A fitted model's guesses for known or invented materials.

Compound  Space group  System  Method  Remark  Result
K2ZrCo2CuHS6  Aem2  -  ML-DFT-r2SCAN  -  effective mass of a hole (m*_h) 4.1 m_0
melt-quenched amorphous In-Zn-Si-Ga-O (cation ratio In:Zn:Si:Ga = 56:17:13:14)  -  -  ML-DFT-r2SCAN  a learned potential made the glass  ε(0) 13.4
ZrGa2/Ga2AsP(001) contact  -  -  ML-r²SCAN with HSE06 band edges  this method failed a lab check  n-type Schottky barrier 0.92 eV
ordered Sn0.5Ge0.5F3  No. 2  (131) surface  ML-DFT-r2SCAN  -  ionization potential 8.23 eV